Approximate values from a learned model (not calculations).

When the point defect N<sub>O</sub> in dimagnesium silicate (Mg<sub>2</sub>SiO<sub>4</sub>) (space group Pnma) is calculated with ML-HSE06 (remark: further charges may be stable), the transition level above valence band (0/-1) is 2.79 eV.
When Li vacancy in LiPa3O8 (space group Pm-3m) is calculated with ML-HSE06 (remark: further charges may be stable), the transition level above valence band (0/-1) is 0.47 eV.
When the point defect v<sub>In</sub> in InCuGeSe<sub>3</sub> (space group Cmcm) is calculated with ML-r²SCAN with HSE06 band edges (remark: further charges may be stable), the transition level above valence band (0/-1) is 0.00 eV.
When the point defect C<sub>As</sub> in aluminium arsenide (AlAs) (space group P6<sub>3</sub>mc) is calculated with ML-r²SCAN with HSE06 band edges (remark: further charges may be stable), the transition level above valence band (0/-1) is 0.08 eV.
We ran ML-r²SCAN+rVV10 with HSE06 band edges on the point defect N<sub>Se</sub> in indium(II) selenide (InSe) (space group P6<sub>3</sub>/mmc) (remark: further charges may be stable) and found that its transition level above valence band (0/-1) is 0.34 eV.
We ran ML-HSE06 on the point defect v<sub>Zn</sub> in ZnMgMn<sub>2</sub>Se<sub>2</sub>S<sub>2</sub> (space group Fmm2) (remark: further charges may be stable) and found that its transition level above valence band (0/-1) is 0.88 eV.
When the point defect Sb<sub>Al</sub> in aluminium thiophosphate (AlPS<sub>4</sub>) (space group P-42c) is calculated with ML-r²SCAN+rVV10 with HSE06 band edges (remark: further charges may be stable), the transition level above valence band (0/-1) is 2.75 eV.
We ran ML-r²SCAN with HSE06 band edges on the point defect N<sub>O</sub> in Sn<sub>2</sub>MgCa<sub>2</sub>BaO<sub>8</sub> (space group P2<sub>1</sub>/c) (remark: further charges may be stable) and found that its transition level above valence band (0/-1) is 2.10 eV.
When the point defect As<sub>Ge</sub> in Ag<sub>2</sub>SrGeSeS<sub>3</sub> (space group P1) is calculated with ML-HSE06 (remark: further charges may be stable), the transition level above valence band (0/-1) is 0.40 eV.
We ran ML-HSE06 on the point defect Te<sub>I</sub> in AlIBr<sub>2</sub> (space group P3<sub>1</sub>12) (remark: further charges may be stable) and found that its transition level above valence band (0/-1) is 1.88 eV.
When the point defect Ge<sub>P</sub> in Be<sub>2</sub>Si<sub>2</sub>As<sub>3</sub>P (space group C2) is calculated with ML-r²SCAN with HSE06 band edges (remark: further charges may be stable), the transition level above valence band (0/-1) is 0.41 eV.
When the point defect Mg<sub>In</sub> in indium monoantimonide (InSb) (space group F-43m) is calculated with ML-DD-RSH-CAM (remark: further charges may be stable), the transition level above valence band (0/-1) is 0.01 eV.
When Mg on Sc's site in ScNbO4 (space group P2/c) is calculated with ML-DD-RSH-CAM (remark: further charges may be stable), the transition level above valence band (0/-1) is 1.72 eV.
We ran ML-r²SCAN+rVV10 with HSE06 band edges on the point defect Cr<sub>Ge</sub> in CdAg<sub>2</sub>GeTe<sub>3</sub>Se (space group Cm) (remark: further charges may be stable) and found that its transition level above valence band (0/-1) is 0.52 eV.
We ran ML-r²SCAN with HSE06 band edges on the point defect N<sub>Ba</sub> in lithium barium tantalum nitride (Li<sub>3</sub>Ba<sub>2</sub>TaN<sub>4</sub>) (space group C2/c) (remark: further charges may be stable) and found that its transition level above valence band (0/-1) is 1.34 eV.
We ran ML-DD-RSH-CAM on the point defect Nb<sub>Y</sub> in cesium yttrium molybdenum oxide (CsYMo<sub>2</sub>O<sub>8</sub>) (space group Pccm) (remark: further charges may be stable) and found that its transition level above valence band (0/-1) is 6.40 eV.
We ran ML-HSE06 on the point defect v<sub>O</sub> in C<sub>4</sub>H<sub>7</sub>NO<sub>2</sub>S (space group P2<sub>1</sub>2<sub>1</sub>2<sub>1</sub>) (remark: further charges may be stable) and found that its transition level above valence band (0/-1) is 4.84 eV.
When the point defect Sb<sub>S</sub> in gallium monosulfide (GaS) (space group P6<sub>3</sub>/mmc) is calculated with ML-r²SCAN+rVV10 with HSE06 band edges (remark: further charges may be stable), the transition level above valence band (0/-1) is 0.63 eV.
We ran ML-DD-RSH-CAM on Si on B's site in CdBAsS (space group I212121) (remark: further charges may be stable) and found that its transition level above valence band (0/-1) is 1.95 eV.
We ran ML-DD-RSH-CAM on the point defect v<sub>Ag</sub> in Ag<sub>24</sub>Sb<sub>7</sub>PS<sub>32</sub> (space group Cm) (remark: further charges may be stable) and found that its transition level above valence band (0/-1) is 0.13 eV.
When Mo on Sb's site in LiSbF6 (space group R-3) is calculated with ML-r²SCAN with HSE06 band edges (remark: further charges may be stable), the transition level above valence band (0/-1) is 6.81 eV.
When Cr on Sn's site in Tb3CuSnS7 (space group P63) is calculated with ML-r²SCAN with HSE06 band edges (remark: further charges may be stable; 4f levels left out), the transition level above valence band (0/-1) is 1.10 eV.
When the point defect Li<sub>Zn</sub> in Zn<sub>2</sub>Si<sub>2</sub>As<sub>3</sub>P (space group C2) is calculated with ML-r²SCAN with HSE06 band edges (remark: further charges may be stable), the transition level above valence band (0/-1) is 0.02 eV.
When the point defect Au<sub>Mg</sub> in magnesium hafnium oxide (Mg<sub>2</sub>HfO<sub>4</sub>) (space group C2/m) is calculated with ML-HSE06 (remark: further charges may be stable), the transition level above valence band (0/-1) is 2.78 eV.
We ran ML-HSE06 on the point defect B<sub>i</sub> in boron arsenate (BAsO<sub>4</sub>) (space group I-4) (remark: further charges may be stable) and found that its transition level above valence band (0/-1) is 4.76 eV.
We ran ML-r²SCAN with HSE06 band edges on Li on Zn's site in ZnSe (space group P63mc) (remark: further charges may be stable) and found that its transition level above valence band (0/-1) is 0.13 eV.
We ran ML-r²SCAN with HSE06 band edges on Sc on Ba's site in Ba5Ga6O14 (space group P21/c) (remark: further charges may be stable) and found that its transition level above valence band (0/-1) is 4.32 eV.
When the point defect Mn<sub>Sc</sub> in scandium orthoborate (ScBO<sub>3</sub>) (space group R-3c) is calculated with ML-r²SCAN with HSE06 band edges (remark: further charges may be stable), the transition level above valence band (0/-1) is 3.40 eV.
We ran ML-r²SCAN+rVV10 with HSE06 band edges on the point defect C<sub>Al</sub> in copper aluminium ditelluride (CuAlTe<sub>2</sub>) (space group I-42d) (remark: further charges may be stable) and found that its transition level above valence band (0/-1) is 0.56 eV.
When vanadium incorporated on the O sublattice in gallium titanium oxide (Ga<sub>4</sub>TiO<sub>8</sub>) (space group C2/m) is calculated with ML-r²SCAN with HSE06 band edges (remark: further charges may be stable), the transition level above valence band (0/-1) is 3.51 eV.
When the point defect v<sub>Mg</sub> in magnesium indium selenide (Mg<sub>3</sub>In<sub>2</sub>Se<sub>6</sub>) (space group R3) is calculated with ML-r²SCAN+rVV10 with HSE06 band edges (remark: further charges may be stable), the transition level above valence band (0/-1) is 1.10 eV.
We ran ML-r²SCAN+rVV10 with HSE06 band edges on the point defect S<sub>K</sub> in potassium neptunium plutonium sulfide (K<sub>4</sub>NpPu<sub>3</sub>S<sub>8</sub>) (space group R-3m) (remark: further charges may be stable) and found that its transition level above valence band (0/-1) is 0.62 eV.